Learned estimates of DFT results for possibly hypothetical materials (not simulated directly):

compound & space group & case & method & remark & result \\
\hline
Cu4Se & Cmcm & - & ML-r2SCAN+rVV10 & - & E_f 0.01 eV per atom \\
U5Rb4O15 & P4/mmm & - & ML-DFT (r2SCAN) & - & estimated band gap E_g 0.44 eV \\
amorphous Zr46P44Si10 oxynitride with 30% N & - & - & ML-r2SCAN+rVV10 & a learned potential made the glass & ΔE_form -2.51 eV per atom \\
NiCaSrO3 & C2/m & - & ML-hybrid DFT (HSE06) & - & ε_∞ 3.99 \\
MoYO4Br (110) & P-42m & - & ML-DFT (r2SCAN) & - & valence band maximum below the vacuum level 7.65 eV \\
Ir(001) in contact with CaF2(111) (fluorite structure) & - & - & ML-r2SCAN+rVV10 with HSE06 band edges & - & Schottky barrier to the conduction band 4.60 eV \\
1L ZrS3/Os(0001) & - & - & ML-r2SCAN+rVV10 with HSE06 band edges & this method failed a lab check & Schottky barrier to the conduction band 0.14 eV \\
Cu2ThO4 & P42/nnm & - & ML-DFT (r2SCAN) & without LO-TO splitting & maximum zone-center phonon frequency (no LO-TO splitting) 632 cm⁻¹ \\
Cs2AgVS4 & Fddd & (013) surface & ML-DFT (r2SCAN) & - & surface energy 0.15 J m⁻² \\
a-Ta0.6Be0.4O1.9/GaN gate stack & - & - & ML-r2SCAN with hybrid band edges & a learned potential made the glass; this method failed a lab check & conduction-band offset ΔE_c (Ta0.6Be0.4O1.9 minus GaN) 1.53 eV \\
orthorhombic KO(110)/orthorhombic LiC(011) heterointerface & - & - & ML-r2SCAN+rVV10 with HSE06 band edges & - & valence band offset ΔE_v (positive if lower in LiC) 1.52 eV \\
Ge(110) contacted by Pt3Te4 & - & - & ML-DFT (r2SCAN) & - & interfacial energy γ 0.36 J m⁻² \\
CuLi6B4O10 & P-1 & - & ML-r2SCAN and HSE06 & - & ε_∞ 2.55 \\
Ca2GeO4 & P21/c & single Ge ↔ Ca site swap, charge: 0 & ML-DFT (r2SCAN) & - & ΔE for site exchange of a nearby atom pair 4.70 eV \\
PbZrxGe1−xO3 (x = 0.25)/PbTiO3 heterojunction on SrTiO3(001) & - & - & an ML model of a dielectric-dependent hybrid + SOC & this method failed a lab check & valence band offset ΔE_v (positive if lower in PbTiO3) -0.37 eV \\
MoMnSr2O6 (10-14) & R3 & - & ML-r2SCAN+U & - & surface energy 0.92 J m⁻² \\
CrNbZrMgSe2 & P3m1 & - & ML-DFT (r2SCAN) & - & resistivity ρ at 300 K 95 μΩ·cm \\
Pnma Ca2Si(001) on P-4m2 CdZnTe2(001) [zincblende (100)] & - & - & ML-r2SCAN+rVV10 & this method failed a lab check & ideal work of separation (W_sep) 1.27 J m⁻² \\
V8OCd7Sn16Al32 (111) & P-4 & - & ML-DFT (r2SCAN) & - & surface energy 0.93 J m⁻² \\
CdS(0001) contacted by VCoSi & - & - & ML-DFT (r2SCAN) & - & interfacial energy γ 1.26 J m⁻² \\
1L antimonene/ZrN(100) & - & - & ML-r2SCAN+rVV10 with HSE06 band edges & this method failed a lab check & Schottky barrier to the conduction band 0.52 eV \\
melt-quenched amorphous lead germanium hafnium titanium oxide (Ge/(Pb+Ge+Hf+Ti) = 0.12, Hf/(Pb+Ge+Hf+Ti) = 0.08, Ti/(Pb+Ge+Hf+Ti) = 0.06) & - & - & ML-DFT (r2SCAN) & a learned potential made the glass & DC dielectric constant 19.5 \\
Cu3Rb2H3 & Cmmm & - & ML-r2SCAN+rVV10 & - & bulk modulus B_0 19.9 GPa \\
IrYMg2O6 & P21/c & V_O[0], O-rich & ML-DFT (r2SCAN) & - & ΔE_f 3.39 eV \\